Surrogate-model predictions

Formula & Symmetry & Case & Theory & Remark & Result \\
\hline
baddeleyite-type HfO2 & - & defect pair of a missing Hf atom and a N-on-O substitution (v_{Hf}–N_{O}) & ML-estimated HSE06 & - & binding energy of the complex for N_{O}⁻¹ + v_{Hf}⁻¹ ⇌ (N_{O}-v_{Hf})⁻² (> 0 is attractive) 2.39 eV \\
β-Si3N4 & P63/m & Ba on Si's site next to Si on N's site & estimated HSE06 & - & binding energy of the complex for neutral pair from neutral constituents (> 0 is attractive) 5.11 eV \\
α-Al2O3 & R-3c & Be on Al's site next to Sn on Al's site & ML-HSE06 & shallow levels aren't counted & transition level (0/-2) above Ev 6.26 eV \\
cubic diamond (C) & - & defect pair of interstitial Li and substitutional O (Li_{i}–O_{C}) & ML-HSE06 & shallow levels aren't counted & donor level (+1/0) below Ec 3.17 eV \\